Properties predicted by machine learning for real and hypothetical materials (not first-principles results)

Ti6VS2 (P-62m); ML-r2SCAN; interband ε2 (1.25 eV) 41.3
Zr6Zn14Ni6N3 (C2/m); ML-r2SCAN; interband ε2 (1.25 eV) 32.5
Al₂Zn₁₂In₃Ag₂Pt₆ (P2₁/m); ML-r2SCAN; interband ε2 (1.25 eV) 30.4
Mg2Ga4Pt3Rh4Au3 (Immm); ML-r2SCAN; interband ε2 (1.25 eV) 30.3
Mn₄Zn₄CrCu₃IrRh₃ (P1̄); ML-r2SCAN; interband ε2 (1.25 eV) 35.8
Hf8RuIr2 (C2/m); ML-r2SCAN; interband ε2 (1.25 eV) 27.0
La₂NiRhGe₄ (lanthanum nickel rhodium germanide) (Amm2); ML-r2SCAN; interband ε2 (1.25 eV) 19.1
Nb-W-Fe compound Nb₃W₂Fe₂ (R3̄m); ML-r2SCAN; interband ε2 (1.25 eV) 47.7
Sr₂Mg₂Al₃In₂Si₃Au₈ (Fddd); ML-r2SCAN; interband ε2 (1.25 eV) 25.8
Mn₅ZnP₆ (manganese zinc phosphide) (C2/m); ML-r2SCAN; interband ε2 (1.25 eV) 24.0
Y-Au-Zn compound Y₃Au₂Zn₃ (C2/m); ML-r2SCAN; interband ε2 (1.25 eV) 25.8
Cs₂₀VAg₇F₄₀ (cesium vanadium silver fluoride) (Fmm2); ML-r2SCAN; interband ε2 (1.25 eV) 0.73
Zr-Rh-Ga compound Zr₆RhGa₂ (P6̄2m); ML-r2SCAN; interband ε2 (1.25 eV) 24.5
ScPt₇Ge₂ (scandium platinum germanide) (I4/mmm); ML-r2SCAN; interband ε2 (1.25 eV) 26.9
ordered Hf₀.₂₅Ti₀.₇₅Ge (Pm); ML-r2SCAN; interband ε2 (1.25 eV) 30.9
La2RhCu4Ga3 (P-4m2); ML-r2SCAN; interband ε2 (1.25 eV) 27.1
Ti-Nb-V-Al compound TiNbVAl (F4̄3m); ML-r2SCAN; interband ε2 (1.25 eV) 29.0
CuPdPtS₄ (copper palladium platinum sulfide) (Imma); ML-r2SCAN; interband ε2 (1.25 eV) 11.1
Zr₂CuSi (zirconium copper silicide) (P2₁/m); ML-r2SCAN; interband ε2 (1.25 eV) 21.8
Ag-Pt-Bi compound Ag₂PtBi₂ (Ibam); ML-r2SCAN+rVV10; interband ε2 (1.25 eV) 31.7
Mg-V-Cu compound MgV₆Cu₇ (C2/m); ML-r2SCAN; interband ε2 (1.25 eV) 30.5
Y2Hf2Sc2V3 (C222); ML-r2SCAN; interband ε2 (1.25 eV) 27.8
Ba₄InO (barium indium oxide) (P6̄m2); ML-r2SCAN; interband ε2 (1.25 eV) 16.9
La3Pd8Cu (R3m); ML-r2SCAN; interband ε2 (1.25 eV) 29.3